Compound & Space group & System & Theory & Migration barrier [eV] \\
\hline
Na₂Li₂CeO₄ & C2/m & Na vacancy (V_Na) diffusion, ion charge: 2, path: the easiest & ML-r2SCAN on a learned potential's paths & 0.6 \\
CdHgS₂ & Pmc2₁ & Hg vacancy (V_Hg) diffusion, ion charge: 2, path: the easiest & ML-r2SCAN on a learned potential's paths & 0.9 \\